ML-r²SCAN+rVV10 predicts that CuSi3P4 in Fmm2 has a formation energy per atom of -0.18 eV/atom.